formula  functional  remark  mass per unit volume [g/cm^3]
Pt₀.₉₃Sn₀.₀₇ metallic glass  ML-DFT-r2SCAN  a learned potential made the glass  13.70
amorphous zinc zirconium oxynitride (Zn₀.₇Zr₀.₃O₀.₉₆₂N₀.₂₂₆)  ML-r²SCAN+rVV10  a learned potential made the glass  5.53
amorphous Zn89Co11 oxide  ML-r²SCAN+rVV10  a learned potential made the glass  5.51
a-Te₀.₃₉Hf₀.₃₇As₀.₁₆Se₀.₀₈  ML-r²SCAN+rVV10  a learned potential made the glass  8.27
Ni₀.₇₉P₀.₁₅Co₀.₀₆ metallic glass  ML-DFT-r2SCAN  a learned potential made the glass  8.42
amorphous silicon aluminum oxynitride (Si₀.₆₃Al₀.₃₇O₁.₆₀₆N₀.₁₄)  ML-r²SCAN+rVV10  a learned potential made the glass  2.54
a-Si₀.₆₂P₀.₁₉B₀.₁₃Y₀.₀₆O₂  ML-r²SCAN+rVV10  a learned potential made the glass  2.40
amorphous magnesium silicon oxynitride (Mg₀.₇₁Si₀.₂₉O₀.₅₇₉N₀.₄₇₄)  ML-r²SCAN+rVV10  a learned potential made the glass  2.88
amorphous Hf59La41 oxynitride with 36% N  ML-r²SCAN+rVV10  a learned potential made the glass  8.15
a-Te₀.₇Ta₀.₁₃Si₀.₁₁Al₀.₀₆O₂.₀₄  ML-r²SCAN+rVV10  a learned potential made the glass  5.42
Ti₀.₅₂Ni₀.₂₇Fe₀.₁₃Co₀.₀₈ metallic glass  ML-DFT-r2SCAN  a learned potential made the glass  6.36
amorphous B74Mg26 oxide  ML-r²SCAN+rVV10  a learned potential made the glass  2.26